Estimated by a model fitted to DFT

Crystal	Functional	Remark	Result
La(111) on ZrO2-ended BaZrO3(001) (cubic perovskite structure)	ML-r²SCAN+rVV10	this method failed a lab check: a work of adhesion's change between two substrates	work of separation (WoS) 1.67 J m⁻²
C15 NdMg2(100)/hexagonal NdGa2(10-12) interface	ML-r²SCAN+rVV10	-	work of interfacial separation 2.28 J m⁻²
cubic SrS(100)/β-CdUO4(010) interface	ML-r²SCAN+rVV10	-	work of interfacial separation 0.6 J m⁻²
cubic NiAl(110)/orthorhombic BaCu2Se2(101) interface	ML-r²SCAN+rVV10	this method failed a lab check: work of separation	work of interfacial separation 1.53 J m⁻²